Surrogate-model predictions

1. Fd-3m ZrW2(111) on Pm-3m TbMg(100): surrogate r2SCAN+rVV10 work of separation per unit area 3.61 J/m²
2. orthorhombic SrZnO2(001) on trigonal HfSe2(0001): surrogate r2SCAN+rVV10 work of separation per unit area 0.49 J/m²
3. P4/mmm FeNi(001) on Pm-3m MgPd(110): surrogate r2SCAN+rVV10 work of separation per unit area 2.82 J/m²
4. cubic NbC(100) on cubic CaSe(100): surrogate r2SCAN+rVV10 (remark: this method failed a lab check: work of separation) work of separation per unit area 0.56 J/m²
5. cubic TbHg(110) on trigonal SiO2(10-10): surrogate r2SCAN+rVV10 (remark: this method failed a lab check: work of separation) work of separation per unit area 3.03 J/m²
6. TiSi2(001) (Fddd) on monoclinic MoO2(10-1): surrogate r2SCAN+rVV10 work of separation per unit area 2.32 J/m²
7. rock-salt NdS(100) on cubic CdTe(100): surrogate r2SCAN+rVV10 (remark: this method failed a lab check: work of separation) work of separation per unit area 0.73 J/m²
8. WC-type ZrTe(11-20) on tetragonal CuAl2(211): surrogate r2SCAN+rVV10 work of separation per unit area 1.89 J/m²